Calculated results with some random noise added

## monoclinic HfO2, 1NN complex of the H interstitial with one Y atom in place of a host Hf atom
approximate HSE06 results
binding energy (positive if they attract) (between neutral defects): 5.34 eV

## germanium, C on Ge's site next to S on Ge's site
approximate HSE06 results
neutral binding energy: 1.07 eV

## bixbyite Y2O3, Ge on Y's site next to Ge on Y's site
approximate HSE06 results
binding energy of the neutral pair: 2.41 eV

## beta-Si3N4 (P63/m), C_Si-Ge_Si pair
approximate HSE06 results
binding energy (attraction positive) for C_Si(-1) + Ge_Si(0) → C_Si–Ge_Si(-1): 0.5 eV

## alpha-SnO (P4/nmm), complex of substitutional N on the O site and one Na atom in place of a host Sn atom at nearest-neighbour separation
approximate HSE06 results
binding energy (positive if they attract) (between neutral defects): -0.79 eV

## monoclinic ZrO2, fluorine interstitial beside gallium replacing a zirconium atom
approximate HSE06 results
remark: the host may rearrange around F_i(0); F_i can rearrange into a lower defect
binding energy (positive if they attract) (Ga_Zr(0) + F_i(0) → Ga_Zr–F_i(0)): 2.36 eV

## silicon, complex of S replacing a Si atom and Sb substituting for Si
approximate HSE06 results
binding energy of the complex formed via S_Si(0) + Sb_Si(+1) + e⁻ → S_Si–Sb_Si(0): 1.17 eV

## wurtzite GaN, Li on Ga's site next to interstitial Li
approximate HSE06 results
binding energy (attraction positive) for Li_Ga(-2) + Li_i(+1) → Li_Ga–Li_i(-1): 1.35 eV

## corundum (Al2O3), C at a site normally held by Al in the first coordination shell of one F atom in place of a host O atom
approximate HSE06 results
remark: C_Al–F_O can rearrange into a lower defect
energy released by the reaction C_Al(+2) + F_O(+1) → C_Al–F_O(+3): 0.32 eV

## alpha-quartz SiO2 (P3221), 1NN complex of one Sn atom in place of a host Si atom with the Zr-on-Si substitution
approximate HSE06 results
energy gain upon Sn_Si(0) + Zr_Si(0) → Sn_Si–Zr_Si(0): -0.15 eV

## HfZrO4 (Pc), La substituting for Zr and Ti occupying one Hf site on neighbouring sites, an ordered alloy
approximate HSE06 results
remark: the host may rearrange around La_Zr–Ti_Hf(+1)
binding energy (positive if they attract) (La_Zr(0) + Ti_Hf(+1) → La_Zr–Ti_Hf(+1)): 0.59 eV

## wurtzite AlN, Si on Al's site next to Zn on Al's site
approximate HSE06 results
binding energy (positive if they attract) (Si_Al(+1) + Zn_Al(-1) → Si_Al–Zn_Al(0)): 0.85 eV

## beta-Ga2O3 (C2/m), single Ge atom replacing Ga directly beside Ca occupying one Ga site
approximate HSE06 results
binding energy (positive if they attract) (between neutral defects): 4 eV

## tetragonal GeO2, one H atom in an interstitial position and the N-on-O substitution on neighbouring sites
approximate HSE06 results
remark: N_O–H_i(+6) can rearrange into a lower defect; N_O–H_i(+6) may not be converged; the host may rearrange around N_O–H_i(+6); N_O(+5) can rearrange into a lower defect; N_O(+5) may not be converged; the host may rearrange around N_O(+5)
binding energy (positive if they attract) (Fermi level at the valence band's top): -0.97 eV

## fluorite CaF2, interstitial F atom adjacent to O at a site normally held by F
approximate HSE06 results
binding energy, neutral complex from neutral partners: 1.92 eV

## 4H-SiC, complex of a single B atom replacing Si and one Al atom in place of a host Si atom at nearest-neighbour separation
approximate HSE06 results
binding energy of the complex formed via Al_Si(-1) + B_Si(0) → Al_Si–B_Si(-1): 0.24 eV